Estimated by a model fitted to DFT

[surrogate r2SCAN+rVV10] Mg(10-10)/B6As(10-11) interface (remark: this method failed a lab check: work of separation): work of separation = 2.55 J/m²
[surrogate r2SCAN+rVV10] ZrTe3(10-1)/TaN(10-10) (P-6m2) interface: work of separation = 0.54 J/m²
[surrogate r2SCAN+rVV10] Pr2O2Te(101)/AlSb(110) interface: work of separation = 0.48 J/m²
[surrogate r2SCAN+rVV10] Fm-3m ScS(100) on R-3m Cs2O(0001) (remark: this method failed a lab check: work of separation): work of separation = 0.3 J/m²
[surrogate r2SCAN+rVV10] Y2C3(100)/YbHg(100) interface: work of separation = 2.2 J/m²
[surrogate r2SCAN+rVV10] SrCO3(001)/InGa3N4(010) [wurtzite (11-20)] interface: work of separation = 1.05 J/m²
[surrogate r2SCAN+rVV10] LiF(100)/ZnAs2(100) interface: work of separation = 0.22 J/m²
[surrogate r2SCAN+rVV10] P42/ncm AuI(001) on P-3m1 HfS2(0001): work of separation = 0.22 J/m²
[surrogate r2SCAN+rVV10] Sr3SnO(100)/Sm(0001) interface: work of separation = 1.49 J/m²
[surrogate r2SCAN+rVV10] SnO2(100)/BP(100) interface: work of separation = 2.62 J/m²
[surrogate r2SCAN+rVV10] TlCl(110)/LaYO3(110) interface: work of separation = 0.88 J/m²
[surrogate r2SCAN+rVV10] NiSi2(111)/ScPd3(100) interface: work of separation = 3.42 J/m²
[surrogate r2SCAN+rVV10] CuAu(101)/YNi2(111) interface: work of separation = 3.4 J/m²
[surrogate r2SCAN+rVV10] Pm-3m TmIn3(110) on P63/mmc Co(0001): work of separation = 2.62 J/m²
[surrogate r2SCAN+rVV10] B13C2(0001)/TlAgTe(101) interface (remark: this method failed a lab check: work of separation): work of separation = 1.32 J/m²
[surrogate r2SCAN+rVV10] TiSe2(0001)/RbSmS2(11-20) interface (remark: this method failed a lab check: work of separation): work of separation = 0.38 J/m²
[surrogate r2SCAN+rVV10] PtCoO2(01-12)/YAg(110) interface: work of separation = 3.33 J/m²
[surrogate r2SCAN+rVV10] PbZrO3(001)/CsCl(100) interface: work of separation = 0.67 J/m²
[surrogate r2SCAN+rVV10] Cu3Au(111)/polar orthorhombic hafnia-structured HfO2(110) interface (remark: this method failed a lab check: a work of adhesion's change between two substrates): work of separation = 1.32 J/m²
[surrogate r2SCAN+rVV10] Y3Ge4(001)/HfSi(110) interface: work of separation = 2.14 J/m²
[surrogate r2SCAN+rVV10] CaNb2O6(010)/monoclinic BiVO4(010) interface: work of separation = 1.61 J/m²
[surrogate r2SCAN+rVV10] Cr5B3(001)/NbAs(001) interface: work of separation = 5.21 J/m²
[surrogate r2SCAN+rVV10] NbTe2(20-1)/TiSi(001) interface: work of separation = 1.35 J/m²
[surrogate r2SCAN+rVV10] F-43m InP(100) on Fm-3m SrCl2(111): work of separation = 0.32 J/m²